None of the values below was calculated or measured; each is a machine-learned estimate of what the named method would yield. Some random noise has been added.

[ML-predicted HSE06 hybrid DFT] The association energy (neutral defects, > 0 is attractive) for a C–Mn defect pair (C_Si–Mn_i) in tetragonal ZrSiO4 (I41/amd) is 1.3 eV.
The ML-predicted HSE06 hybrid DFT prediction for the binding energy of the complex for neutral defects (positive = bound) of the (Bi_O–Scᵢ) defect complex in α-tin monoxide is 0.3 eV.
We consider a Pt_Si-Sc_i pair in sinoite (Si2N2O), for which the ML-predicted HSE06 hybrid DFT binding energy (positive if they attract) (between neutral defects) is about 7.01 eV.
When one Nb atom in an interstitial position held at a vacancy with one Si on neighbouring lattice sites in diamond-cubic germanium is treated with ML-predicted HSE06 hybrid DFT, the interstitial detachment energy (cost of moving the added interstitial far from the cluster, all species neutral) is 3.2 eV.
For a single As atom replacing Si sitting between the amorphous Al2O3 film and the Si(001) surface (remark: an idealized interface; a learned potential made the glass), the segregation energy per atom (most stable interface position minus a position inside the semiconductor) at the ML-predicted r2SCAN meta-GGA level of theory is -0.8 eV.
Checked the ML-predicted r2SCAN meta-GGA bulk-to-interface transfer energy (dopant energy at the best interface site minus that in the semiconductor) for the Co_i defect located at the Si(111)/NbAu2 boundary (remark: an idealized interface) and got -1.70 eV.
For the binding energy of the complex for neutral pair from neutral constituents (isolated defects minus complex) of Ba substituting for Ti neighboring Mo at an interstitial site in anatase TiO2, ML-predicted HSE06 hybrid DFT yields 5.0 eV.
The entry for Sn(100) on CoSi(110) with 6.2 atoms/nm² of B where the two meet (remark: this method has passed no lab check, and failed one on pairs that react) records the ML-predicted r2SCAN+rVV10 relaxed film-substrate work of separation as 0.9 J/m^2.
Estimated interface segregation energy for the Te-on-Ge substitution at the interface that Ge(110) forms with Ru (hcp) (remark: an idealized interface) (ML-predicted r2SCAN meta-GGA): about -2.3 eV.
The ML-predicted HSE06 hybrid DFT value of the interstitial trapping energy (energy before capture minus energy after, neutral charge states throughout) for a vacancy whose nearest neighbours include four Mg in diamond cubic Si (Fd-3m) after capturing one Ag atom in an interstitial position is about 3.4 eV.
In the ML-predicted r2SCAN meta-GGA description of an interface holding a sheet density of 9.9e14 Cl atoms per cm² between Pb(001) and TaSi2(10-11) (remark: not checked against measurements), the relaxed separation energy per unit area is 0.10 J/m^2.
In the ML-predicted HSE06 hybrid DFT description of the La_Be-Ru_Be complex in wurtzite BeO, the Eb for neutral defects (energy cost of separating the pair) is 0.8 eV.
